Surrogate-model predictions for possibly hypothetical materials:

When monoclinic Er3 La9 Li2 Mg1 O22 Sn1 in P2_1, monoclinic is calculated with ML-r²SCAN, the ε_elec from r2SCAN is 4.1.

We ran ML-r²SCAN on InGaAs2 (001) with a ScB12 overlayer and found that its areal energy density of the interface is 1.5 J/m2.

When Na2Cd2O3 in R-3m (temperature: 300) is calculated with ML-r²SCAN, the Tr(κ_L)/3 of the isotopically pure material at room temperature (BTE, r2SCAN functional) is 4 W/m·K.

When amorphous Hf74Al18Mo8 oxide is calculated with ML-r2SCAN with HSE06's shift (remark: a learned potential made the glass; this method failed a lab check), the estimated Tauc band gap is 4.1 eV.

When melt-quenched amorphous 70.1SiO2–29.9Y2O3 (mol%) is calculated with ML-r²SCAN (remark: a learned potential made the glass), the E_form is -3.3 eV per atom.

We ran ML-r2SCAN+rVV10 with HSE06 band edges on Fm-3m LaMg3(110) on I-42d AgAlTe2(110) (remark: this method failed a lab check) and found that its n-SBH is 0.7 eV.

When LaSi2 in P6/mmm is calculated with ML-r²SCAN, the estimated energy gap is 0.0 eV.

When K in the Ni matrix (T = 400 K) is calculated with ML-r²SCAN, the free energy of grain boundary segregation is -2.0 eV.

We ran ML-r²SCAN on AgF2 in P41212 and found that its estimated energy gap is 0.8 eV.

When GaN (000-1) with a NiSi overlayer is calculated with ML-r2SCAN with HSE06 band edges (remark: this method failed a lab check), the n-SBH is 0.3 eV.

When substitutional Sn on the Ga site in trigonal Ag2 Ga1 In1 O4 in P-3m1, trigonal is calculated with ML-HSE06 (remark: further charges may be stable), the (+/0) defect level above the top of the valence band is 1.7 eV.

We ran ML-r²SCAN on the (111) face of cubic Be1 Nb6 Sn1 in Pm-3, cubic and found that its work function Φ is 3.8 eV.

When ScRh2Ge2 in I4/mmm is calculated with ML-r²SCAN, the enthalpy of formation is -0.8 eV per atom.

When Mg5Sn5SbTe8As in Imma is calculated with ML-r2SCAN+rVV10, the plasma frequency is 1.6 eV.

We ran ML-DD-RSH-CAM on substitutional Ag on the Sc site in triclinic P1 S1 Sc1 Se3 in P-1, triclinic (remark: further charges may be stable) and found that its acceptor ionization energy (0/-) is 0.9 eV.

We ran ML-r²SCAN on Li3Ga6AgAs4Se7 in Pm and found that its ε_elec from r2SCAN is 8.